Estimated by a model fitted to DFT

Q: What does surrogate HSE06 give for the complex formed by lithium substituting for hafnium and strontium substituting for hafnium in baddeleyite-type hafnium dioxide?
A: The binding energy ((Li_Hf–Sr_Hf)× formed from Li_Hf× + Sr_Hf×, energy released on pairing) is 1.71 eV.

Q: What does ML-predicted HSE06 give for the complex formed by silicon substituting for gallium and the sodium interstitial in gallium(III) nitride?
A: The binding energy ((Si_Ga–Naᵢ)•• formed from Si_Ga• + Naᵢ•, energy released on pairing) is -0.49 eV.

Q: What does estimated HSE06 give for interstitial H next to interstitial vanadium (V, which isn't a vacancy) in monoclinic ZrO2 (space group P21/c)?
A: The binding energy (Fermi level at the host's own trapped hole's level, energy released on pairing) is -0.31 eV.

Q: What does ML-HSE06 give for the complex formed by germanium substituting for aluminum and the chromium interstitial in corundum (aluminium oxide)?
A: The binding energy ((Ge_Al–Crᵢ)•• formed from Ge_Al• + Crᵢ•, energy released on pairing) is -0.29 eV.

Q: What does ML-predicted HSE06 give for the complex formed by tungsten substituting for gallium and the hydrogen interstitial in monoclinic gallia?
A: The binding energy ((W_Ga–Hᵢ)•• formed from W_Ga• + Hᵢ•, energy released on pairing) is -0.31 eV.

Q: What does estimated HSE06 give for the complex formed by chlorine substituting for oxygen and molybdenum substituting for indium in cubic indium sesquioxide?
A: The binding energy ((Cl_O–Mo_In)•••• formed from Cl_O• + Mo_In•••, energy released on pairing) is -1.34 eV.

Q: What does surrogate HSE06 give for the complex formed by aluminum substituting for magnesium and titanium substituting for magnesium in magnesia?
A: The binding energy (Fermi level at the conduction band minimum, energy released on pairing) is 0.14 eV.

Task: estimate the ML-HSE06 result for the complex formed by substitutional antimony and the manganese interstitial in carbon (space group Fd3̄m).
Answer: binding energy (Fermi level at the valence band maximum, energy released on pairing) -1.46 eV

Q: What does ML-HSE06 give for the complex formed by chromium substituting for carbon and selenium substituting for carbon in 4H-silicon carbide (space group P6₃mc)?
A: The binding energy ((Cr_C–Se_C)′ formed from Cr_C′ + Se_C×, energy released on pairing) is 0.53 eV.

Task: estimate the ML-HSE06 result for C on La's site next to Se on O's site in rhombohedral LaAlO3 (space group R-3c).
Answer: binding energy (Fermi level in the middle of the gap, energy released on pairing) 1.69 eV